Values estimated by a neural network for real and hypothetical materials:

Task: estimate the ML-r2SCAN result for Mo2Sb (Pmmn).
Answer: bulk resistivity at room temperature 44.9 uOhm cm

Task: estimate the ML-PBEsol result for Ru7Se2 (P2_1/c).
Answer: bulk resistivity at room temperature 97 uOhm cm

Q: What does ML-PBEsol give for Sr2Cu2Zn (Immm)?
A: The bulk resistivity at room temperature is 21.0 uOhm cm.

Q: What does ML-r2SCAN give for Ti4V6W5C15 (P6_3/mmc)?
A: The bulk resistivity at room temperature is 67 uOhm cm.

Q: What does ML-r2SCAN give for ErVC2 (Amm2)?
A: The bulk resistivity at room temperature is 51 uOhm cm.

Task: estimate the ML-r2SCAN result for ScNb3Al4 (R-3m).
Answer: bulk resistivity at room temperature 28.6 uOhm cm

Task: estimate the ML-r2SCAN result for Mn3V2Si2S2 (I4/mmm).
Answer: bulk resistivity at room temperature 59 uOhm cm

Q: What does ML-r2SCAN give for CuGeAsBi (R3m)?
A: The bulk resistivity at room temperature is 31.0 uOhm cm.